These calculated values have been blurred a little, so none is exact

InP, interstitially diffusing Be in charge state +2, zinc-blende | approximate r2SCAN | migration enthalpy (in all three dimensions): 1.02 eV
wurtzite ZnO, Ag_int with charge +1 | approximate HSE06 | migration enthalpy (within the (0 0 1) plane): 0.76 eV
AlAs, Si_Al + V_Al complex with charge -2, zinc-blende | approximate HSE06 | rate-limiting migration barrier (in all three dimensions): 2.37 eV
Al2O3 (C2/m), Ga migration by the vacancy mechanism, θ-phase, on Al's site, paired with a vacancy of Al, charge -3 | approximate HSE06 | activation energy for migration (along [0 1 0]): 2.82 eV